Estimates for ideal, clean interfaces

formula; functional; remark; work of separation [J/m²]
Rh(100)/AlN(10-10) interface; estimated r²SCAN+rVV10; this method failed a lab check: work of separation; 3.04